Estimated by a model fitted to DFT

Crystal & Space group & System & Functional & Result \\
\hline
Y3Al5O12 & Ia-3d & interstitial Ge atoms, q = 0, garnet & ML-r2SCAN & migration barrier 0.59 eV \\
GaSb & F-43m & Ag_Ga-V_Ga pair in charge state +1, zinc-blende & ML-HSE06 & activation energy for migration 1.41 eV \\
Y2O3 & Ia-3 & vacancy-mediated Nb_Y (V_Y partner) with charge -1, bixbyite & ML-predicted r2SCAN & kinetic barrier to long-range diffusion 3 eV \\
HfO2 & - & +4 state of interstitial Ru, polar orthorhombic & estimated HSE06 & migration barrier 3.2 eV \\
3C-SiC & - & Lu_Si bound to a nearest-neighbour Si vacancy in charge state -1 & surrogate HSE06 & long-range migration barrier 5.06 eV \\
zinc-blende GaP & - & Re on interstitial sites with charge +2 & ML-HSE06 & diffusion barrier 1.38 eV \\